Rough figures, taken from calculations and perturbed at random.

If approximate hybrid DFT (HSE06) is used for Si on Zr's site next to Ta on Zr's site in monoclinic ZrO2 (P21/c), the resulting pairing energy for neutral pair from neutral constituents (> 0 is attractive) is about -0.23 eV.
With approximate r2SCAN with hybrid band edges, the hole barrier height for ZrO₁.₇₁N₀.₁₉ on top of GaAs (remark: a learned potential made the glass; this method failed its lab check) is about 2.4 eV.
System: a film of W₅Si₃ on Si(111), with Sc segregation (remark: this method failed its lab check); functional: approximate r2SCAN with HSE06 band edges; n-type SBH: 0.01 eV.
Result for a substitutional O impurity (As or P site) at the In₀.₅Ga₀.₅P/GaAs(001) interface (0.78×10¹⁴ atoms/cm²), approximate DFT (r2SCAN) level, bulk-to-interface segregation energy ΔE_seg (GaAs bulk reference): -0.54 eV.
With the approximate r2SCAN+rVV10 with HSE06 band edges functional, the conduction band step from BiTeI to GaTe for GaTe/BiTeI bilayer works out to 1.7 eV.
The approximate r2SCAN+rVV10 with HSE06 band edges data give the n-type SBH for the AcH₂(111) [Fm3̄m]/GeS(001) [Pnma] interface (remark: this method failed a lab check: a barrier's change between two metals on one substrate) as 0.6 eV.
In approximate DFT (r2SCAN), the pairing energy for Al_Sn (q = -1) + Al_Sn (q = -1) → (Al_Sn-Al_Sn) (q = -2) (> 0 is attractive) associated with an aluminum–aluminum defect pair (Al_Sn–Al_Sn) in tetragonal rutile tin dioxide is -0.56 eV.
The entry for H as an interstitial at the interface of In0.5Ga0.5P on GaAs(001) (1.56×10¹⁴ per cm²) records the approximate DFT (r2SCAN) dopant energy in bulk In₀.₅Ga₀.₅P relative to bulk GaAs as -0.32 eV.
The entry for F-43m TmNiSb(100) on P4/nmm AgLaOS(001) (remark: 4f levels left out) records the approximate r2SCAN+rVV10 with HSE06 band edges valence band step from AgLaOS to TmNiSb as 1.69 eV.
The ΔEm for 3D migration for nitrogen interstitial migration in alumina (R3̄c, corundum, triply positive) (remark: r2SCAN's barrier changed by +0.36 eV from the smaller supercell to the larger, so it may not be converged in the cell's size), according to approximate hybrid DFT (HSE06), is 3.8 eV.
The approximate r2SCAN (VASP, relaxed, force limit: 0.01, k points: 4) prediction for the change in electron barrier height (ΔΦB,n) of the P-for-Si substitution in layer 5 of a-Ti₀.₆₂(Si,Ge)0.38/Si₀.₅Ge₀.₅ interface sample 3 (site 1, NN: 1 Ge + 3 Si) is about -0.73 eV.
[approximate r2SCAN (Ansatz, on VASP's structure)] The change in electron barrier height (ΔΦB,n) for P-doped a-Ti₀.₅₀(Si,Ge)0.50/Si₀.₅Ge₀.₅ contact sample 3 (dopant on Si site 1, layer 2, neighbors: 4 Si) is -0.37 eV.
As for the junction between In₀.₁₈₇₅Ga₀.₈₁₂₅P₀.₁₈₇₅Sb₀.₈₁₂₅ and GaSb, (001) orientation, at the in-plane lattice constant of GaSb, the valence band step from GaSb to In₀.₁₈₇₅Ga₀.₈₁₂₅P₀.₁₈₇₅Sb₀.₈₁₂₅ with approximate HSE06+SOC comes out at 0.0 eV.
Method: approximate r2SCAN with HSE06 band edges; property: p-type SBH; structure: a film of TiAl₃ on 3C-SiC(110) (remark: this method failed its lab check); value: about 1.96 eV.
The approximate r2SCAN with HSE06 band edges number for the n-type SBH of a film of CoSi₂ on Si(110), with Er segregation (remark: this method failed its lab check; 4f levels left out) is 0.6 eV.
Approximate r2SCAN+rVV10 with HSE06 band edges | CdSe(110) [F4̄3m] with a BaBiO₃(101̄) [C2/m] overlayer | valence band step from CdSe to BaBiO₃ | about 0.55 eV
For the conduction band step from Sb₂Te₃ to PbI₂ for PbI₂/Sb₂Te₃ bilayer, the approximate r2SCAN+rVV10 with HSE06 band edges value is 0.41 eV.
Question: For zirconium interstitial migration in tin dioxide (P4₂/mnm, rutile, net charge +4), what is the [0 0 1] migration barrier in approximate hybrid DFT (HSE06)? Answer: about 1.64 eV.
